This document contains no calculations or measurements, only machine-learned estimates of what each named method would give. Some random noise has been added.

The surrogate HSE06 pair binding energy for a pair of adjacent defects in tetragonal SrTiO3 comprising one C atom in an interstitial position and Si substituting for Ti (remark: all defects neutral) is about 2.2 eV.
When the nearest-neighbour configuration of S on the O sublattice and the Al vacancy in θ-Al2O3 is treated with surrogate HSE06, the defect-pair binding energy (all species neutral, positive for attraction) is 4.3 eV.
The surrogate HSE06 result for the binding energy of Cl occupying one C site and one Y atom in place of a host Si atom side by side in 4H-SiC (remark: all defects neutral) is 3.7 eV.
Using surrogate HSE06, we find that the binding energy (cost of moving the two defects far apart, all species neutral) for the B-on-Mo substitution paired with Ca substituting for Mo at nearest-neighbour distance in bulk 2H-MoS2 is about 1.6 eV.
With surrogate HSE06, the pair binding energy (energy of the isolated neutral defects minus that of the neutral pair) for Se on the O sublattice and the N-on-O substitution on neighbouring sites in GeO2 (P42/mnm) is 0.95 eV.
Surrogate HSE06 puts the pair stabilization energy (energy saved by combining two neutral defects into a neutral complex) for a defect pair in BN (F-43m) with the Ti-on-B substitution next to a single S interstitial at about 4.4 eV.
For interstitial Zn paired with a single Li interstitial at nearest-neighbour distance in GeO2 (P42/mnm), the surrogate HSE06 pair dissociation energy (energy needed to split the neutral pair into isolated neutral defects) is 0.43 eV.
Surrogate HSE06 puts the pair binding energy for SnO (P4/nmm) with a single Sc interstitial sitting right next to C occupying one Sn site (remark: all defects neutral) at 1.6 eV.
